{"compound": "Pb7ZnSe8", "space_group": "Fm-3m, no. 225", "method": "ML-HSE06", "estimated VBM–CBM gap [eV]": 0.6}
{"compound": "In2SnTe", "space_group": "P-4m2, no. 115", "method": "ML-HSE06", "estimated VBM–CBM gap [eV]": 0.1}
{"compound": "KLiUBr6", "space_group": "P-31c, no. 163", "method": "ML-HSE06", "estimated VBM–CBM gap [eV]": 3.1}
{"compound": "Na2PbI4", "space_group": "Cmmm", "method": "ML-HSE06", "estimated VBM–CBM gap [eV]": 3.5}
{"compound": "Tl2Li14Pb3O14", "space_group": "Immm, no. 71", "method": "ML-HSE06", "estimated VBM–CBM gap [eV]": 2.9}
{"compound": "TcCl4", "space_group": "Pbca, no. 61", "method": "ML-HSE06", "estimated VBM–CBM gap [eV]": 2.7}
{"compound": "HfNCl", "space_group": "I-43d, no. 220", "method": "ML-HSE06", "estimated VBM–CBM gap [eV]": 3.5}
{"compound": "Eu2MnSi2S7", "space_group": "P-421m, no. 113", "method": "ML-HSE06", "estimated VBM–CBM gap [eV]": 2.7}
{"compound": "Y2Co4CrGa", "space_group": "P4/mmm, no. 123", "method": "ML-HSE06", "estimated VBM–CBM gap [eV]": 0.0}
{"compound": "LiAc7YAg7S16", "space_group": "Pnma, no. 62", "method": "ML-HSE06", "estimated VBM–CBM gap [eV]": 2.6}
{"compound": "NbSbO5", "space_group": "P21/c", "method": "ML-HSE06", "estimated VBM–CBM gap [eV]": 4.0}
{"compound": "NiMoO4", "space_group": "P-421m, no. 113", "method": "ML-HSE06", "estimated VBM–CBM gap [eV]": 2.8}
{"compound": "Rb2Ba2NpO6", "space_group": "C2/m, no. 12", "method": "ML-HSE06", "estimated VBM–CBM gap [eV]": 4.2}
{"compound": "Sr2MnGe3(PO4)6", "space_group": "P1, no. 1", "method": "ML-DD-r2SCANH with spin-orbit coupling", "estimated VBM–CBM gap [eV]": 6.4}
{"compound": "LiMg2InTe2S2", "space_group": "P2/m, no. 10", "method": "ML-HSE06", "estimated VBM–CBM gap [eV]": 1.5}
{"compound": "NbMo7S16", "space_group": "P-6m2, no. 187", "method": "ML-HSE06+D3", "estimated VBM–CBM gap [eV]": 0.0}
{"compound": "C16H8S3", "space_group": "Pmn21, no. 31", "method": "ML-HSE06", "estimated VBM–CBM gap [eV]": 2.5}
{"compound": "K6Mo10O33", "space_group": "P-1, no. 2", "method": "ML-HSE06", "estimated VBM–CBM gap [eV]": 4.4}
{"compound": "Mg8ScNb4Ga3N16", "space_group": "Pmn21, no. 31", "method": "ML-HSE06", "estimated VBM–CBM gap [eV]": 3.9}
{"compound": "Ca28Te7WS25", "space_group": "P-1", "method": "ML-DD-r2SCANH with spin-orbit coupling", "estimated VBM–CBM gap [eV]": 1.7}
{"compound": "GaH3O3", "space_group": "Pban, no. 50", "method": "ML-HSE06", "estimated VBM–CBM gap [eV]": 6.0}
{"compound": "C22H28F2O9", "space_group": "C2, no. 5", "method": "ML-HSE06", "estimated VBM–CBM gap [eV]": 5.2}
{"compound": "Te2Se2O3", "space_group": "P212121", "method": "ML-HSE06", "estimated VBM–CBM gap [eV]": 2.1}
{"compound": "Tl2Cr2O7", "space_group": "P-1", "method": "ML-GW (G₀W₀@r2SCAN)", "estimated VBM–CBM gap [eV]": 3.9}
{"compound": "C2H6Br2STe", "space_group": "P21/c, no. 14", "method": "ML-HSE06", "estimated VBM–CBM gap [eV]": 2.8}
{"compound": "CoC2PO4NH6", "space_group": "P-1, no. 2", "method": "ML-HSE06", "estimated VBM–CBM gap [eV]": 4.7}
{"compound": "CaGa2SnN4", "space_group": "Pc, no. 7", "method": "ML-G0W0 with spin-orbit coupling", "estimated VBM–CBM gap [eV]": 2.5}
{"compound": "Re2Pd3", "space_group": "R-3m, no. 166", "method": "ML-HSE06", "estimated VBM–CBM gap [eV]": 0.0}
{"compound": "Y3PdPb2Sb3O18", "space_group": "P312", "method": "ML-HSE06", "estimated VBM–CBM gap [eV]": 3.2}
{"compound": "Na(NH3)2Br", "space_group": "C2/c, no. 15", "method": "ML-HSE06", "estimated VBM–CBM gap [eV]": 5.4}
{"compound": "TlMnPaP3", "space_group": "Cmcm, no. 63", "method": "ML-HSE06", "estimated VBM–CBM gap [eV]": 0.0}
{"compound": "Ag2O2", "space_group": "Cmce", "method": "ML-GW (G₀W₀@r2SCAN)", "estimated VBM–CBM gap [eV]": 0.6}